Estimates, from a fitted model

Table. ML-estimated melting point [kelvin].
Ni2ZnSnSe4: 1042
ZrTl3: 1221
SrPdO3: 1529
SrGa2GeMoSe8: 1163
InCl3 (indium trichloride): 681
LuSc3Te3O12: 1539
MgGeI2Br4: 528
Ca2La2SnS3F8: 1399
ZnBrF: 818
Cs8ZrO6: 1011
IrPb2: 1010
HfAu: 2119
Ca2MnZn2Ge2Se9: 1132
In3Au2: 718
monoclinic As3Ni2 (C2/m, No. 12): 1074
RbDy2Br7: 937
Sr2MnP2: 1631
Cd2Sn: 522
YRuAl2: 1718
TbYO3: 2466
orthorhombic BaFeSiO4 (Pnma, No. 62): 1677
SmKS6P2: 1085
SiNF: 1295
GdB2 (gadolinium diboride): 2340